The following values are all machine-learning estimates of the named functional's results, rather than calculations or measurements. Some random noise has been added.

If ML-estimated DFT-HSE06 is used for the C_i defect added to the As4V complex in Ge, the resulting incremental binding energy (separate cluster and interstitial minus the combined complex, all neutral) is about 0.5 eV.
The value we adopt for the ML-estimated DFT-HSE06 binding energy (positive if they attract) (between neutral defects) of a Na_B-Sᵢ pair in cubic boron monoarsenide is 3.2 eV.
The ML-estimated DFT-r2SCAN number for the segregation energy (energy change on moving the dopant from inside the semiconductor to its most stable interface site) of the Ta₀.₉Nb₀.₁O₂.₅/Si (001) interface with a substitutional Sn atom (remark: an idealized interface; a learned potential made the glass) is about -0.1 eV.
Modelling In on Si's site next to interstitial Li in zinc-blende SiGe (F-43m, an ordered alloy) with ML-estimated DFT-HSE06, one finds that the binding energy of the complex for neutral defects (> 0 is attractive) is 1.1 eV.
For a copper–manganese defect pair ($\mathrm{Cu_{i}}$–$\mathrm{Mn_{Si}}$) in 3C-SiC (F$\bar{4}$3m), we find the ML-estimated DFT-HSE06 E$_{bind}$ (neutral pair from neutral constituents, isolated defects minus complex) to be 2.23 eV.
The complex binding energy (neutral defects, isolated defects minus complex) for the Ru_i–N_As center in CuAu-type In0.5Ga0.5As (ordered alloy structure), according to ML-estimated DFT-HSE06, is 1.12 eV.
In the ML-estimated DFT-r2SCAN description of RhO₂ (relaxed from COD 1538934) on SiGe (001) with a single B atom replacing Si at the interface (remark: an idealized interface), the segregation energy (energy change on moving the dopant from inside the semiconductor to its most stable interface site) is about -1.86 eV.
The ML-estimated DFT-HSE06 functional places the binding energy (positive if they attract) (between neutral defects) for boron at an interstitial site complexed with bromine replacing tellurium in cubic cadmium(II) telluride at 1.2 eV.
Using ML-estimated DFT-r2SCAN, we find that the dopant segregation energy (positive if the dopant prefers the semiconductor interior to every interface site) for the Ru_i defect at the interface that Ge (110) forms with MoSi₂ (remark: an idealized interface) is -2.1 eV.
